Learned estimates of DFT results for real and hypothetical materials (not first-principles results):

MgH17C17I2N11 in P1 by ML-r2SCAN+rVV10 => electron effective mass 6.9 m_e
Ce3Hf7Mn7Cu7Te32 in Imma by ML-r²SCAN => plasma energy ħω_p 1.12 eV
Fm-3m ThGe(100) with a P6_3mc CdS(10-10) overlayer by ML-r2SCAN+rVV10 (remark: this method failed a lab check) => ideal work of separation 1.05 J/m2
Cs2VO4 in Pnma by ML-HSE06 => electronic part of the relative permittivity (εel) 2.82
Sr6Zr2Sc4Sn3N7(110) in Cmm2 by ML-RPBE => energy of nitrogen adsorption with the revised Perdew–Burke–Ernzerhof (RPBE) functional -0.49 eV
interface of InxGa1−xAs (x = 0.375) with InAs1−xPx (x = 0.6875), coherently strained to (001)-oriented AlP0.0625Sb0.9375 by ML-HSE06+SOC (remark: this method failed a lab check) => valence band offset of the first layer with respect to the second layer 0.36 eV
Ge0.45Zn0.44Si0.11O1.56 glass by ML-r2SCAN+rVV10 (remark: a learned potential made the glass) => energy of formation -1.84 eV/atom
Sn0.45Ge0.32Te0.18Zn0.05O1.95 glass by ML-r2SCAN with HSE06's shift (remark: a learned potential made the glass; this method failed a lab check) => estimated optical gap E_opt from Tauc extrapolation 3.07 eV
Zr3In4Ni9Sb2Pd2 in P4/mmm by ML-r²SCAN => electron-phonon resistivity at 300 K 43.9 μΩ cm
AgBiF4 in I4_1/a, neutral Ag-site vacancy (V_{Ag}), Ag-rich limit by ML-r²SCAN => defect formation energy 1.24 eV
ScNi2 in Pmc21 by ML-r²SCAN => estimated band gap 0.00 eV
interface of InxGa1−xAs (x = 0.5625) with GaSb, coherently strained to (001)-oriented InP by ML-HSE06+SOC (remark: this method failed a lab check) => conduction band offset of the second layer with respect to the first layer 0.89 eV
Hf(0001)/LaPO4(001) (monazite structure) by ML-r2SCAN+rVV10 with HSE06 band edges => electron barrier height 2.38 eV
amorphous W32Ca58Si10 by ML-r²SCAN (remark: a learned potential made the glass; the modulus is about 15% above a fully relaxed glass's) => modulus of elasticity 32.6 GPa
K6CdO4 in P6_3mc by ML-r²SCAN (remark: without LO-TO splitting) => highest Γ-point phonon frequency 417 cm-1
La5Si3 on top of 4H-SiC(0001) by ML-r²SCAN => energy per unit interface area 1.51 J/m2